formula	symmetry	system	theory	result
InCuCrO4	P4122	at 300 K	ML-r2SCAN+U	isotopically pure lattice thermal conductivity 4 W/mK
ZrGe₂O₆	P4₂/mnm	temperature: 300	ML-r²SCAN	lattice contribution to the thermal conductivity at 300 K (directional average, single isotope per element, r2SCAN + BTE) 9 W/mK
CsNdHgSe₃	Cmcm	temperature: 300 K	ML-r2SCAN+rVV10	isotopically pure lattice thermal conductivity 0.8 W/mK
C6H7ClO4S	P212121	at 300 K	ML-r2SCAN+rVV10	isotopically pure lattice thermal conductivity 1.1 W/mK
NaInC₄O₈	Cmcm	temperature: 300 K	ML-r²SCAN	isotopically pure lattice thermal conductivity 1.4 W/mK
FeSeO₃	R3̄	temperature: 300 K	ML-r2SCAN+U	isotopically pure lattice thermal conductivity 4 W/mK
RaSrLi4O8	Cmmm	temperature: 300	ML-r²SCAN	lattice contribution to the thermal conductivity at 300 K (directional average, single isotope per element, r2SCAN + BTE) 3 W/mK
Mg₂GeSe₄	I4̄	-	ML-r2SCAN+rVV10	lattice contribution to the thermal conductivity at 300 K (directional average, single isotope per element, r2SCAN + BTE) 5 W/mK
KBa₃Sn₂TaO₁₀	P4/nmm	temperature: 300 K	ML-r²SCAN	isotopically pure lattice thermal conductivity 4 W/mK
YAlZnS₄	P3̄m1	-	ML-r2SCAN+rVV10	lattice contribution to the thermal conductivity at 300 K (directional average, single isotope per element, r2SCAN + BTE) 9 W/mK
NiV₂O₆	Pmc2₁	temperature: 300 K	ML-r2SCAN+U+rVV10	isotopically pure lattice thermal conductivity 5 W/mK
Li₃MnAl₃O₇	P2₁	temperature: 300 K	ML-r2SCAN+U	isotopically pure lattice thermal conductivity 12 W/mK
CsFeO₂	Pna2₁	temperature: 300 K	ML-r²SCAN	isotopically pure lattice thermal conductivity 1.3 W/mK
Cs₂V₅O₁₅	P2/c	temperature: 300 K	ML-r2SCAN+U	isotopically pure lattice thermal conductivity 0.9 W/mK
CaSn₃Te₄	I4₁32	-	ML-r²SCAN	lattice contribution to the thermal conductivity at 300 K (directional average, single isotope per element, r2SCAN + BTE) 0.9 W/mK
Sr₈PdSi₂O₁₄	C2	temperature: 300 K	ML-r²SCAN	isotopically pure lattice thermal conductivity 1.0 W/mK
C21H15NO8	P1	at 300 K	ML-r2SCAN+rVV10	isotopically pure lattice thermal conductivity 1.4 W/mK
K₃BP₂	C2/c	temperature: 300 K	ML-r2SCAN+rVV10	isotopically pure lattice thermal conductivity 1.0 W/mK
CdF	P6₃/mmc	temperature: 300	ML-r2SCAN+rVV10	lattice contribution to the thermal conductivity at 300 K (directional average, single isotope per element, r2SCAN + BTE) 4 W/mK
NaSbS₂	R3	temperature: 300 K	ML-r2SCAN+rVV10	isotopically pure lattice thermal conductivity 1.0 W/mK
Ba₂InAsO₆	Fm3̄m	temperature: 300 K	ML-r²SCAN	isotopically pure lattice thermal conductivity 6 W/mK
Gd₁₁In₅O₂₄	C2	temperature: 300 K	ML-r²SCAN	isotopically pure lattice thermal conductivity 8 W/mK
ZnIn2S4	Fd-3m	at 300 K	ML-r²SCAN	isotopically pure lattice thermal conductivity 7 W/mK
CaAs₂O₆	P6₃/mcm	temperature: 300 K	ML-r²SCAN	isotopically pure lattice thermal conductivity 18 W/mK